Estimates, from a fitted model

For each compound: ML-estimated linear coefficient of thermal expansion [10⁻⁶/K]; ML-estimated bulk modulus B [GPa]; ML-estimated Young's modulus [GPa]; ML-estimated temperature of fusion [K]; ML-estimated total thermal conductivity [W/(m K)]
CuC2Mo: 7.5 215 253 1729 27.0
HBrO3 [P63]: 43.9 18.2 29.1 363 1.46
Fe0.6Li0.4: 21.1 70 81 1020 24.9
Sr0.01Ca0.99CO3: 20.6 70 84 1348 1.98
NbSi: 9.0 196 296 2428 28.8
CaSn2N2O2: 8.6 147 199 1686 7.5
Zn2YTaO6: 8.2 158 186 1923 2.82
Rb2SeO3: 36.7 22.7 28.4 944 1.01
V0.05Si0.95PbO3: 10.0 62 84 1221 1.87
Ba0.02Sr0.98Al4S7: 10.6 39.6 56 1490 1.27
SBe13: 10.8 118 270 1880 54
ZrSiS4: 10.0 44.7 62 1476 2.85
Cs3K(CrO4)2: 31.8 26.1 31.2 1141 1.22
B0.96Y0.04N: 4.7 143 256 1745 33.6
B2Si: 5.3 165 321 1842 63
Ru0.45Pt0.55 [P63/mmc, no. 194]: 7.7 292 349 1978 65